A fitted model's guesses:

Calculations on the (100) facet of Ca4Al2Sb2Se3 (space group C2/m, no. 12) with ML-r2SCAN yield a surface energy of 0.50 J/m2.